{"formula": "tetragonal Mg2PN3", "sg": "I-42m, #121", "xc": "ML-DFT-r2SCAN", "mean sound velocity v_m [km s⁻¹]": 6.06}
{"formula": "cubic N3Zn", "sg": "Pm-3, #200", "xc": "ML-DFT-r2SCAN", "P-wave velocity V_P [km s⁻¹]": 4.80}
{"formula": "orthorhombic intermetallic Ca2Pd7Zr4", "sg": "Pmn21, #31", "xc": "ML-DFT-r2SCAN", "−ε_1/ε_2 at 633 nm": 0.07}
{"formula": "orthorhombic manganese cobalt germanide Mn6CoGe", "sg": "Amm2, #38", "xc": "ML-DFT-r2SCAN", "largest atom-resolved magnetic moment [μB]": 3.77}